{"compound": "Pb2MnReO6", "space_group": "C2/m", "method": "ML-r²SCAN+U", "free-carrier plasma frequency [eV]": 1.4}
{"compound": "Ba₃Zr₉Al₄Ge₃Pt₉O₈", "space_group": "Pm, No. 6", "method": "ML-r2SCAN", "free-carrier plasma frequency [eV]": 2.3}
{"compound": "Sn₃CuZr₅", "space_group": "P6₃/mcm, No. 193", "method": "ML-r2SCAN", "free-carrier plasma frequency [eV]": 2.8}
{"compound": "Ag₂InMg₂", "space_group": "P4/mmm, No. 123", "method": "ML-r2SCAN", "free-carrier plasma frequency [eV]": 7.6}
{"compound": "AlWTiC", "space_group": "P6̄m2, No. 187", "method": "ML-r2SCAN", "free-carrier plasma frequency [eV]": 4.3}
{"compound": "Zr2ScGa2Cu4Au11", "space_group": "Pmn21", "method": "ML-r2SCAN", "free-carrier plasma frequency [eV]": 3.7}
{"compound": "Y2TaRuSi2", "space_group": "P-4m2", "method": "ML-r2SCAN", "free-carrier plasma frequency [eV]": 2.9}
{"compound": "Y₆TiGe₆", "space_group": "P6/mmm, No. 191", "method": "ML-r2SCAN", "free-carrier plasma frequency [eV]": 2.2}
{"compound": "Ga₄CoFe₃", "space_group": "P4/mmm, No. 123", "method": "ML-r2SCAN", "free-carrier plasma frequency [eV]": 2.9}
{"compound": "V₃Ir₄", "space_group": "P2₁/m, No. 11", "method": "ML-r2SCAN", "free-carrier plasma frequency [eV]": 3.0}
{"compound": "Ga₅Th₈Ba₅Si₈Ge", "space_group": "C2, No. 5", "method": "ML-r2SCAN", "free-carrier plasma frequency [eV]": 1.5}
{"compound": "LaPt3Ga4", "space_group": "P4/mmm", "method": "ML-r2SCAN", "free-carrier plasma frequency [eV]": 5.7}
{"compound": "Ta5NbW4", "space_group": "P4/mmm", "method": "ML-r2SCAN", "free-carrier plasma frequency [eV]": 7.1}
{"compound": "Mo₁₀Sn₈Ta₁₂CaSr₂", "space_group": "Cmc2₁, No. 36", "method": "ML-r2SCAN", "free-carrier plasma frequency [eV]": 2.1}
{"compound": "Zr3Mn2Pd", "space_group": "P4/mmm", "method": "ML-r2SCAN", "free-carrier plasma frequency [eV]": 3.9}
{"compound": "W₃Rh₉Ru₆Ag₆Cs₄", "space_group": "Fmm2, No. 42", "method": "ML-r2SCAN", "free-carrier plasma frequency [eV]": 2.8}